Estimated by a model fitted to DFT

When P6/mmm NbAu2(11-20) on Pa-3 CuS2(100) is calculated with estimated r²SCAN+rVV10, the work of separation is 2.22 J/m².
When MgWO₄(111̄) [P2/c] on top of CdSe(101̄0) [P6₃mc] is calculated with estimated r²SCAN+rVV10, the work of separation is 0.42 J/m².